ML-DFT (r2SCAN) gives Co2 Ge3 Si1 (C2/m) a reflectivity at 633 nm of 47.3 %.

ML-DFT (r2SCAN) predicts that Zr2MnIr3 (R-3m) has a reflectivity at 633 nm of 59.4 %.